Estimates, from a fitted model

For each compound: ML-estimated band gap [eV]; ML-estimated elastic modulus E [gigapascals]; ML-estimated volume per atom V₀ [Å³/atom]; ML-estimated optical dielectric constant
AgInHfO₄: 3.05 114 13.5 4.2
Y₂AlBO₆: 6.85 242 10.5 3.5
CrTe₂Au: 0.08 53 25 15
Lu0.86Pr0.14VO4: 3.63 138 13.2 4.0
Ba₃Te₂Se: 3.14 49.8 40 5.2
NaV₅O₁₃: 2.08 83 12.8 4.7
Al₂TeSe₂: 2.85 42.6 28 5.4
LiInS0.4O1.6: 3.40 100 13.4 4.0
Sr₃.₈La₀.₃₇Ge₀.₆₃Sb₁.₂Se₈: 1.75 50.0 28 6.4
Si₀.₂Sb₀.₈: 0.31 51 29 23
Ga₂Ge₂S₅: 2.29 49.1 22 6.8
YBe₁.₉₈Zn₀.₀₂B₅O₁₁: 7.37 190 9.6 2.7
ZnAg2(PS3)2: 2.65 42.4 21 6.0
NbK₃Se₄: 2.52 18.2 33 4.2
TaAgS₂O₇: 3.62 71 13.7 3.7
trigonal CaBa₂Sb₂ (space group P3̄m1): 1.36 39.3 40 8.0
GeAl₂Se₆Pb: 2.03 42.7 26 7.4
Ga₁.₇₅B₀.₂₅O₃: 4.96 177 10.8 3.3
La₁.₂₉Bi₀.₇₁Te₃: 0.16 62 33 19
Ba₃Se₄I₂: 2.01 33.3 36 5.0
Hf(MoO₃)₂: 0.69 246 11.4 6.4
Sr3Al2Te6GeS2: 1.39 41.8 31 6.4
Na₂MgSe₂: 3.30 39.8 25 4.0
Ca₀.₄₅Fe₂.₅₅PO₇: 2.25 157 11.1 4.3
SnOs₂O₆: 0.48 252 11.1 11
orthorhombic RbZrTe₃Ag (space group Cmcm): 0.50 35.9 31 10
Pb₂.₅Sn₀.₅O₄: 2.53 64 17.2 5.4
AlTl₃Ag₂Pt₂Se₈: 1.03 35.9 25 11
LaMoN₃: 1.08 190 12.9 12
LaTlTe2 (space group R-3m): 1.32 43.3 37 9
Rb2Hg3Te4 (space group Ibam): 1.69 25.3 36 7.1
Ba₂Sr₂GeSe₄S₆: 2.21 47.9 27 5.2